Estimates, from a fitted model

# ML-estimated enthalpy of formation from the elements [eV/at.]; ML-estimated bulk modulus B [GPa]
H3AlO2: -1.54 21.4
Li2NO4: -1.23 32.8
La5Ru2: -0.27 43.0
Cu5S8: -0.21 77
Sr6Gd4Si9O30: -3.47 108
Mg4Si3Sn5: -0.09 47.9
GdCoO3: -2.59 177
Ge(HO)2: -1.06 17.8
CaIr6: -0.16 254
CuSb: -0.03 71
SbBrO: -1.13 25.0
K3Fe: 0.19 6.5
Fe1.92Co0.08S3O19.75H15.5: -1.27 30.9
LiNdO2: -3.11 108
RhBa: -0.25 42.6
Cs3N: -0.11 10.3
Li5Rh2: -0.12 46.9
NF3: -0.56 3.77
Pd2CuAl: -0.66 169
YbSiCl7 (P21): -1.89 14.3
Ca6In3P7: -1.01 55
BiO: -1.03 72
TbI2: -1.50 21.0
Ba4PtSe6: -1.71 42.9
CsCuI3: -0.89 13.1
Nb2O: -1.45 231
S2Ga (No. 63): -0.72 28.7
YSi3 (No. 221): -0.37 87
CoSe0.623S0.267 (No. 225): -0.39 99
LaAl0.12In4.88: -0.37 54
Ce2N3B: -1.69 142
La0.2Pr1.8O3: -3.73 133